Predictions of a model fitted to DFT for real and hypothetical materials:

Crystal  Theory  Remark  Conduction band offset E<sub>c</sub>(second layer) − E<sub>c</sub>(first layer) [eV]
ZnO/Al<sub>0.4375</sub>Ga<sub>0.5625</sub>N heterojunction, (0001) orientation, at the in-plane lattice constant of GaN  ML-HSE06 + spin-orbit coupling  this method failed a lab check  0.89
GaN/In<sub>0.125</sub>Al<sub>0.375</sub>Ga<sub>0.5</sub>N heterojunction, (0001) orientation, at the in-plane lattice constant of AlN  ML-HSE06 + spin-orbit coupling  this method failed a lab check  -0.02
AlAs<sub>0.1875</sub>Sb<sub>0.8125</sub>/In<sub>0.25</sub>Al<sub>0.75</sub>As<sub>0.75</sub>Sb<sub>0.25</sub> heterojunction, (001) orientation, at the in-plane lattice constant of GaSb  ML-HSE06 + spin-orbit coupling  this method failed a lab check  -0.33
In0.1875Ga0.8125P/Hg0.1875Zn0.1875Mg0.625S on GaP(001)  ML-HSE06 + spin-orbit coupling  this method failed a lab check  -0.37